Formula	Method	Remark	Electron barrier from the first layer into the second [eV]
Si1−xSnx (x = 0.09375)/Si0.3125Ge0.5625Sn0.125 heterojunction, (110) orientation, at the in-plane lattice constant of Si0.53125Ge0.46875	ML-HSE06 + SOC	this method failed a lab check	0.1
Cd0.125Mg0.875S0.9375Se0.0625/Zn0.25Mg0.75S on Ge(110)	ML-HSE06 + SOC	this method failed a lab check	0.1
CdS/Si0.09375Ge0.90625 on In0.1875Al0.8125As(001)	ML-HSE06 + SOC	this method failed a lab check	0.4
In0.9375Ga0.0625As/In0.125Al0.125Ga0.75As0.5Sb0.5 on InP(110)	ML-HSE06 + SOC	this method failed a lab check	0.6
AlxGa1−xP (x = 0.9375)/AlAs1−xPx (x = 0.4375) heterojunction, (001) orientation, at the in-plane lattice constant of Al0.1875Ga0.8125P	ML-HSE06 + SOC	this method failed a lab check	0.0
Cd0.8125Mg0.1875S0.9375Te0.0625/In0.1875Al0.5625Ga0.25Sb heterojunction, (001) orientation, at the in-plane lattice constant of GaSb	ML-HSE06 + SOC	this method failed a lab check	0.9
AlAs1−xPx (x = 0.8125)/MgS1−xSex (x = 0.5625) heterojunction, (001) orientation, at the in-plane lattice constant of GaAs	ML-HSE06 + SOC	this method failed a lab check	0.5
AlxGa1−xAs (x = 0.875)/AlxGa1−xAs (x = 0.9375) heterojunction, (001) orientation, at the in-plane lattice constant of Al0.375Ga0.625P	ML-HSE06 + SOC	this method failed a lab check	0.0
GaAs1−xPx (x = 0.125)/In0.1875Al0.125Ga0.6875P heterojunction, (001) orientation, at the in-plane lattice constant of Al0.9375Ga0.0625As	ML-HSE06 + SOC	this method failed a lab check	0.1
InAs1−xPx (x = 0.125)/In0.6875Ga0.3125As0.5P0.5 heterojunction, (001) orientation, at the in-plane lattice constant of In0.5Al0.5As	ML-HSE06 + SOC	this method failed a lab check	0.3
InxAl1−xP (x = 0.3125)/Hg0.125Zn0.5625Cd0.1875Mg0.125Se heterojunction, (110) orientation, at the in-plane lattice constant of Ge	ML-HSE06 + SOC	this method failed a lab check	-0.4
CdSe1−xTex (x = 0.75)/HgxCd1−xTe (x = 0.4375) heterojunction, (001) orientation, at the in-plane lattice constant of CdTe	ML-HSE06 + SOC	this method failed a lab check	-0.3